crystal; space group; system; method; remark; result
BaSe (barium selenide); Fm-3m; As_{Se} center; ML-DD-RSH-CAM; further charges may be stable; acceptor ionization energy (−/0) 1.91 eV
F-43m TmNiSb(110) on R-3m RbNdO2(10-14); -; -; ML-r2SCAN+rVV10 with HSE06 band edges; 4f levels left out; valence band lineup (TmNiSb measured from RbNdO2) 3.54 eV
Mg2PdO4; Fd-3m; -; ML-G0W0 with spin-orbit coupling; -; predicted electronic band gap 2.56 eV
Mg3ReH7; P63/mmc; (10-10) surface, from the bulk band edges; ML-r2SCAN meta-GGA; -; ionization potential (IP) 4.26 eV
TaPd2 contact on SiGe(110); -; -; ML-r2SCAN with HSE06 band edges; this method failed a lab check; n-type barrier height 0.71 eV
Cs1 Li2 Sb1; Pmmn; C_{Sb} center; ML-HSE06 hybrid DFT; further charges may be stable; acceptor ionization energy (−/0) 1.05 eV
Hg1 Na2 Se4 Sn1 (100); C2; -; ML-r2SCAN+rVV10; -; surface energy σ 0.31 J m-2
a-Ca60Nb32N8 (at.%); -; -; ML-r2SCAN meta-GGA; a learned potential made the glass; density 2.80 g cm⁻³